Calculated results with some random noise added

At the approximate HSE06 level, the (Al$_\text{Si}$ + Te$_\text{Si}$) complex in Si shows a (+1/0) charge transition level above the VBM of 1.32 eV.

According to approximate HSE06, Fe on Al's site in alpha-Al2O3 in R-3c has a (-1/-2) charge transition level above the VBM of 6.96 eV.

At the approximate HSE06 level, an In$_\text{Hf}$ center in polar orthorhombic HfO$_2$ in Pca2$_1$ (remark: some electrons of In_Hf(-3) may be the host's own; the host may rearrange around In_Hf(-3)) shows a (-1/-3) charge transition level above the VBM of 5.7 eV.

At the approximate HSE06 level, the (Ge$_\text{Zr}$ + Nb$_\text{Zr}$) complex in monoclinic ZrO$_2$ in P2$_1$/c shows a (-2/-3) charge transition level above the VBM of 5.16 eV.

According to approximate HSE06, the (S$_\text{O}$ + Si$_\text{Ga}$) complex in beta-Ga$_2$O$_3$ in C2/m (remark: S_O–Si_Ga(+7) may not be converged; S_O–Si_Ga(+5) has rearranged away from the named sites; S_O–Si_Ga(+5) may not be converged; the host may rearrange around S_O–Si_Ga(+5); the host may rearrange around S_O–Si_Ga(+7)) has a (+7/+5) charge transition level above the VBM of 0 eV.

At the approximate HSE06 level, the (Be$_\text{Ga}$ + F$_\text{i}$) complex in GaN (remark: Be_Ga–F_i(+1) can rearrange into a lower defect; Be_Ga–F_i can rearrange into a lower defect) shows a (+1/0) charge transition level above the VBM of 0.33 eV.

At the approximate HSE06 level, Ga on Al's site next to a vacancy of N in wurtzite AlN in P63mc shows an acceptor ionization energy (0/-1) of 4.17 eV.